Machine-learning estimates, not calculations

| Compound | Functional | Remark | Work of separation [J/m²] |
|---|---|---|---|
| cubic SrHg(110)/1:2 ordered perovskite Ba₃MgNb₂O₉(10-12) interface | surrogate r²SCAN+rVV10 | this method failed a lab check: work of separation | 1.3 |